crystal & theory & remark & estimated Tauc gap energy E$_{T}$ [eV] \\
\hline
amorphous silicon aluminum barium oxide (Al/(Si+Al+Ba) = 0.24, Ba/(Si+Al+Ba) = 0.06) & ML-r2SCAN with HSE06's shift & a learned potential made the glass; this method failed a lab check & 6.74 \\
amorphous titanium germanium boron oxide (Ge/(Ti+Ge+B) = 0.11, B/(Ti+Ge+B) = 0.08) & ML-r2SCAN with HSE06's shift & a learned potential made the glass; this method failed a lab check & 4.08 \\
a-Ga–Te–Se (33 at.% Ga, 35 at.% Te and 32 at.% Se) & ML-r2SCAN with HSE06's shift & a learned potential made the glass; this method failed a lab check & 1.04 \\
amorphous boron phosphorus oxide (P/(B+P) = 0.35) & ML-r2SCAN with HSE06's shift & a learned potential made the glass; this method failed a lab check & 7.62 \\
amorphous lanthanum strontium silicon gallium oxide (Sr/(La+Sr+Si+Ga) = 0.27, Si/(La+Sr+Si+Ga) = 0.24, Ga/(La+Sr+Si+Ga) = 0.15) & ML-r2SCAN with HSE06's shift & a learned potential made the glass; this method failed a lab check & 5.36 \\
a-Ge–Sb–Te–Se (26 at.% Ge, 12 at.% Sb, 38 at.% Te and 24 at.% Se) & ML-r2SCAN with HSE06's shift & a learned potential made the glass; this method failed a lab check & 0.80 \\
amorphous tantalum hafnium aluminum oxide (Hf/(Ta+Hf+Al) = 0.22, Al/(Ta+Hf+Al) = 0.1) & ML-r2SCAN with HSE06's shift & a learned potential made the glass; this method failed a lab check & 4.77 \\
amorphous Zn15As11Se74 & ML-r2SCAN with HSE06's shift & a learned potential made the glass; this method failed a lab check & 1.44 \\